Estimates from a network trained on simulations for possibly hypothetical materials (not simulated directly):

At the ML-HSE06 + SOC level, Al0.25Ga0.75As0.8125P0.1875/AlAs on In0.25Al0.75As(001) shows an estimated E_g(Al₀.₂₅Ga₀.₇₅As₀.₈₁₂₅P₀.₁₈₇₅) of 1.4 eV.